A fitted model's guesses for real and hypothetical materials:

When TaCoSbTe<sub>6</sub> (R3m, no. 160) is calculated with ML-r2SCAN+U (remark: without LO-TO splitting), the top optical phonon is 224 cm-1. When P63/mcm Ta5N6(0001) on Fd-3m Ge(100) is calculated with ML-r2SCAN+rVV10 with HSE06 band edges (remark: this method failed a lab check), the electron barrier is 0.7 eV. We ran ML-r2SCAN with HSE06 band edges on Ti<sub>3</sub>AlC<sub>2</sub> deposited on AlGaN<sub>2</sub>(0001) (remark: this method failed a lab check) and found that its electron barrier is 2.0 eV. We ran ML-r2SCAN on NaPt<sub>4</sub>CdTa<sub>2</sub> (I4/mmm, no. 139) and found that its energy of formation is -0.5 eV/atom. We ran ML-r2SCAN on MgHfRhPd (F-43m, no. 216) and found that its bulk modulus is 150 GPa. When Ba<sub>2</sub>MgSnTe<sub>5</sub> (Cmc2<sub>1</sub>, no. 36) is calculated with ML-r2SCAN+rVV10, the predicted band gap is 0.0 eV. We ran ML-r2SCAN+rVV10 on amorphous Si54B36Zr10 oxide (remark: a learned potential made the glass) and found that its formation energy is -2.9 eV/atom. We ran ML-r2SCAN with hybrid band edges on amorphous Ho<sub>0.7</sub>Al<sub>0.3</sub>O<sub>1.5</sub> on a 4H-SiC substrate (remark: a learned potential made the glass; this method failed a lab check; 4f levels left out) and found that its electron barrier is 0.4 eV. We ran ML-r2SCAN+rVV10 with HSE06 band edges on CaHBr(001) deposited on SrZnO<sub>2</sub>(101) and found that its valence offset (film less substrate) is -2.3 eV. We ran ML-r2SCAN on the Sr<sub>2</sub>Nb<sub>3</sub> (100) surface (I-43d, no. 220) and found that its surface energy is 0.6 J/m2. When Sc6Mg3O (R-3m) is calculated with ML-r2SCAN, the energy of formation is -0.6 eV/atom. When TlBiTe<sub>2</sub>(0001) deposited on MgAl<sub>2</sub>C<sub>2</sub>(10-11) is calculated with ML-r2SCAN+rVV10 with HSE06 band edges, the valence offset (film less substrate) is -0.3 eV. We ran ML-HSE06+D3 on Mg4(OH)O3Cl (Pmn21) and found that its predicted band gap is 5.6 eV. When CaSiGeS3O2 (C2) is calculated with ML-GW (G0W0 from r2SCAN), the predicted band gap is 5.0 eV. When the Bi(0001)/monolayer HfSe<sub>2</sub> contact is calculated with ML-r2SCAN+rVV10, the unrelaxed work of separation is 0.3 J/m². We ran ML-r2SCAN on amorphous Si<sub>0.86</sub>Ta<sub>0.14</sub>O<sub>x</sub> (remark: a learned potential made the glass) and found that its static dielectric constant is 4.8. We ran ML-r2SCAN on crystalline Ta3Zn on amorphous ZrO2 with 2 O/nm² between them (remark: a learned potential made the glass; this method failed a lab check) and found that its effective work function is 3.7 eV. When amorphous zirconium lanthanum lutetium oxynitride (Zr<sub>0.48</sub>La<sub>0.35</sub>Lu<sub>0.17</sub>O<sub>0.209</sub>N<sub>1.021</sub>) is calculated with ML-r2SCAN (remark: a learned potential made the glass), the static dielectric constant is 27. We ran ML-r2SCAN with HSE06 band edges on ScB<sub>12</sub> deposited on β-Ga<sub>2</sub>O<sub>3</sub>(100) (remark: this method failed a lab check) and found that its electron barrier is 0.1 eV. We ran ML-r2SCAN on Mn3Nb12FeMo3P (P21/m) and found that its plasma frequency is 2.3 eV. We ran ML-HSE06 on a learned potential's paths on Zr migration by the vacancy mechanism in Zr2V2O7 (C2/m) (charge: 2, path: the easiest) and found that its migration barrier is 1.9 eV. When Pm-3m Ti3InN(100) on Fm-3m ThN(100) is calculated with ML-r2SCAN+rVV10 (remark: this method failed a lab check), the work of separation is 2.7 J/m². When the Ba<sub>2</sub>Sr<sub>2</sub>Nb<sub>2</sub>O<sub>9</sub> (11-2) surface (C2, no. 5) is calculated with ML-r2SCAN, the ionization energy is 5.3 eV. We ran ML-r2SCAN on SnGe<sub>25</sub>Si<sub>14</sub> (P-4, no. 81) (remark: without LO-TO splitting) and found that its top optical phonon is 431 cm-1.